amorphous SiO₂/HfO₂ gate stack with 3.6×10¹⁴ cations/cm² in its WO_x dipole layer / ML-DFT-r2SCAN (remark: a learned potential made the glass; this method failed a lab check; the HfO2 is largely crystalline) / threshold shift: -0.222 V
KAlSiS₄ [Pmm2] / ML-r2SCAN+rVV10 / hole mass: 1.59 m_e
glassy Sc₀.₄₄Ta₀.₄₁Al₀.₁₅O₁.₉₁ / ML-DFT-r2SCAN (remark: a learned potential made the glass) / estimated gap with tail states: 3.86 eV
Ti₂Zn₂Rh [I4/m] / ML-DFT-r2SCAN / formation energy: -0.44 eV per atom
C₂₈F₂₀Au₂ [P1̄] / ML-DFT-HSE06 / estimated band gap: 2.61 eV
nickel nitrate (Ni(NO₃)₂) [Pa3̄], (111) surface plane / ML-r2SCAN+U+rVV10 / ionization energy: 7.87 eV
chalcopyrite ZnSnSb₂(110) contacted by hexagonal CuS(0001), lattice match 3 / ML-r2SCAN+rVV10 with HSE06 band edges (remark: this method failed a lab check) / electron barrier: 0.30 eV
glassy Ge₀.₆₁Nb₀.₃₉O₂.₁₉₅ / ML-DFT-r2SCAN (remark: a learned potential made the glass) / static dielectric constant: 9.8
GaSb/In₀.₆₂₅Al₀.₃₇₅As₀.₅Sb₀.₅ heterojunction (substrate: GaAs(001)) / ML-HSE06 + spin-orbit coupling (remark: this method failed a lab check) / electron barrier from the first layer into the second: -0.22 eV
ordered Ba₀.₅Sr₀.₅Ca₃Ni₂Hg₃O₉ [I4mm] / ML-r2SCAN+U, with PBEsol+U's ε∞ / static dielectric constant: 17.0
(NH4)2Nd2(SiO3)(Si2O4)3·2H2O [P-1] / ML-r2SCAN+rVV10 / electron effective mass: 0.61 electron masses
Ho₄PdGa₁₂ [Im3̄m] / ML-DFT-r2SCAN (remark: 4f levels left out) / estimated band gap: 0.00 eV
copper molybdate (CuMoO₄) [P1̄] / ML-r2SCAN+U / estimated band gap: 1.96 eV
amorphous Bi65Si35 oxide / ML-r2SCAN+rVV10 (remark: a learned potential made the glass) / density: 6.84 g/cm³
Sc₆Zn₃Ni₁₄PtRh₂ [P1̄], paired Pt-on-Sc and Sc-on-Pt antisites, charge: 0 / ML-DFT-r2SCAN / energy to exchange two nearby atoms: 1.37 eV
GeCa₂O (021) surface [Cmme] / ML-DFT-r2SCAN / work function: 2.69 eV